Machine-learning estimates, not calculations

Compound & Symmetry & System & Functional & Result \\
\hline
Ga2O3 & C2/m & migration of interstitial Si, β-phase, charge +2 & estimated r2SCAN & kinetic barrier to long-range diffusion 1.07 eV \\
NiSi & Pnma & vacancy-mediated F diffusion, orthorhombic, on Si's site, paired with a vacancy of Si & ML-r2SCAN & migration barrier 1.37 eV \\
InGaAs2 & P-4m2 & Cr_i^+2, ordered zinc-blende & surrogate HSE06 & migration barrier 0.63 eV \\
GaN & - & Ru on interstitial sites, q = +4, wurtzite & estimated r2SCAN & migration energy 2.24 eV \\
La2O3 & P-3m1 & P substituting O and migrating via a O vacancy, q = +1, hexagonal & surrogate r2SCAN & rate-limiting migration barrier 1.51 eV \\
Au & Fm-3m & vacancy-mediated N diffusion, fcc, on Au's site, paired with a vacancy of Au & ML-r2SCAN & energy barrier for diffusion (excluding formation) 0.46 eV \\
HfO2 & P21/c & migration of interstitial Pd, monoclinic, charge +2 & ML-r2SCAN & migration barrier 3.66 eV \\
SiO2 & P3221 & Te on O moving with a neighbouring V_O, q = +2, α-quartz & ML-estimated r2SCAN & migration barrier 4.16 eV \\
Ge & - & Ge-site H with an adjacent Ge vacancy carrying total charge +1, diamond-cubic & ML-estimated r2SCAN & migration barrier 1.19 eV \\
SnO2 & - & -1 state of interstitial N, rutile & estimated r2SCAN & migration barrier 1.5 eV \\
In2O3 & Ia-3 & B migration by the interstitial mechanism, bixbyite, charge +1 & ML-estimated r2SCAN & migration barrier 1.63 eV \\
θ-Al2O3 & - & Br(i), q = +3 & ML-r2SCAN & hopping barrier for long-range diffusion 1.03 eV \\